{"formula": "Zr3Au–AlP(110) interface", "xc": "ML-r2SCAN with HSE06 band edges", "remark": "this method failed a lab check", "n-type Schottky barrier [eV]": 0.46}
{"formula": "Nb3Au2 on O-terminated diamond(110)", "xc": "ML-r2SCAN with HSE06 band edges", "remark": "this method failed a lab check", "n-type Schottky barrier [eV]": 3.40}
{"formula": "LaPt5–InAlAs2(110) interface", "xc": "ML-r2SCAN with HSE06 band edges", "remark": "this method failed a lab check", "n-type Schottky barrier [eV]": 0.58}
{"formula": "TiPt3–BeTe(001) interface", "xc": "ML-r2SCAN with HSE06 band edges", "remark": "this method failed a lab check", "n-type Schottky barrier [eV]": 2.07}
{"formula": "NbGa3 on Si(001), with segregated Zn", "xc": "ML-r2SCAN with HSE06 band edges", "remark": "this method failed a lab check", "n-type Schottky barrier [eV]": 0.46}
{"formula": "PdBi2 on GaSb(001)", "xc": "ML-r2SCAN with HSE06 band edges", "remark": "this method failed a lab check", "n-type Schottky barrier [eV]": 0.43}
{"formula": "YRh5–ZnS(110) interface", "xc": "ML-r2SCAN with HSE06 band edges", "remark": "this method failed a lab check", "n-type Schottky barrier [eV]": 1.23}
{"formula": "TiC–Ge(100) interface", "xc": "ML-r2SCAN with HSE06 band edges", "remark": "this method failed a lab check", "n-type Schottky barrier [eV]": 0.43}
{"formula": "Y2C–GaN(0001) interface", "xc": "ML-r2SCAN with HSE06 band edges", "remark": "this method failed a lab check", "n-type Schottky barrier [eV]": 0.87}
{"formula": "Ru2B3–AlGaN2(10-10) interface", "xc": "ML-r2SCAN with HSE06 band edges", "remark": "this method failed a lab check", "n-type Schottky barrier [eV]": 1.69}
{"formula": "Zr3Au on Si(111)", "xc": "ML-r2SCAN with HSE06 band edges", "remark": "this method failed a lab check", "n-type Schottky barrier [eV]": 0.27}
{"formula": "Er3Si5–c-BN(001) interface", "xc": "ML-r2SCAN with HSE06 band edges", "remark": "this method failed a lab check; 4f levels left out", "n-type Schottky barrier [eV]": 3.35}
{"formula": "ScGa2–CdZnTe2(001) interface", "xc": "ML-r2SCAN with HSE06 band edges", "remark": "this method failed a lab check", "n-type Schottky barrier [eV]": 0.58}
{"formula": "HfZn2–CdS(000-1) interface", "xc": "ML-r2SCAN with HSE06 band edges", "remark": "this method failed a lab check", "n-type Schottky barrier [eV]": 0.43}
{"formula": "ZrOs–InP(100) interface", "xc": "ML-r2SCAN with HSE06 band edges", "remark": "this method failed a lab check", "n-type Schottky barrier [eV]": 0.25}
{"formula": "Lu3Si5–3C-SiC(100) interface", "xc": "ML-r2SCAN with HSE06 band edges", "remark": "this method failed a lab check", "n-type Schottky barrier [eV]": 0.17}
{"formula": "Rh2P on Ge(110)", "xc": "ML-r2SCAN with HSE06 band edges", "remark": "this method failed a lab check", "n-type Schottky barrier [eV]": 0.51}
{"formula": "PdSb–Si(100) interface, with segregated Sr", "xc": "ML-r2SCAN with HSE06 band edges", "remark": "this method failed a lab check", "n-type Schottky barrier [eV]": 0.49}
{"formula": "Ti3Pt–SiGe(100) interface", "xc": "ML-r2SCAN with HSE06 band edges", "remark": "this method failed a lab check", "n-type Schottky barrier [eV]": 0.49}
{"formula": "TaNi2–CdTe(001) interface", "xc": "ML-r2SCAN with HSE06 band edges", "remark": "this method failed a lab check", "n-type Schottky barrier [eV]": 0.56}
{"formula": "LaGe–α-Ga2O3(11-20) interface", "xc": "ML-r2SCAN with HSE06 band edges", "remark": "this method failed a lab check", "n-type Schottky barrier [eV]": 0.24}
{"formula": "Ni2Ge–c-BN(001) interface", "xc": "ML-r2SCAN with HSE06 band edges", "remark": "this method failed a lab check", "n-type Schottky barrier [eV]": 3.38}
{"formula": "Dy on c-BN(110)", "xc": "ML-r2SCAN with HSE06 band edges", "remark": "this method failed a lab check; 4f levels left out", "n-type Schottky barrier [eV]": 2.99}
{"formula": "HfNi2Si2 on InAs(110)", "xc": "ML-r2SCAN with HSE06 band edges", "remark": "this method failed a lab check", "n-type Schottky barrier [eV]": -0.47}
{"formula": "Ti2AlC–AlGaN2(0001) interface", "xc": "ML-r2SCAN with HSE06 band edges", "remark": "this method failed a lab check", "n-type Schottky barrier [eV]": 1.71}
{"formula": "TiSb2 on diamond(110)", "xc": "ML-r2SCAN with HSE06 band edges", "remark": "this method failed a lab check", "n-type Schottky barrier [eV]": 4.21}
{"formula": "IrO2–ZnTe(001) interface", "xc": "ML-r2SCAN with HSE06 band edges", "remark": "this method failed a lab check", "n-type Schottky barrier [eV]": 1.83}
{"formula": "Pt3Pb–InAlAs2(001) interface", "xc": "ML-r2SCAN with HSE06 band edges", "remark": "this method failed a lab check", "n-type Schottky barrier [eV]": 0.62}
{"formula": "YNi on Si(111)", "xc": "ML-r2SCAN with HSE06 band edges", "remark": "this method failed a lab check", "n-type Schottky barrier [eV]": 0.35}
{"formula": "W5Si3 on α-Ga2O3(11-20)", "xc": "ML-r2SCAN with HSE06 band edges", "remark": "this method failed a lab check", "n-type Schottky barrier [eV]": 0.38}
{"formula": "TaSi2–GaN(0001) interface", "xc": "ML-r2SCAN with HSE06 band edges", "remark": "this method failed a lab check", "n-type Schottky barrier [eV]": 0.70}
{"formula": "Zr5Ge3–c-BN(110) interface", "xc": "ML-r2SCAN with HSE06 band edges", "remark": "this method failed a lab check", "n-type Schottky barrier [eV]": 2.92}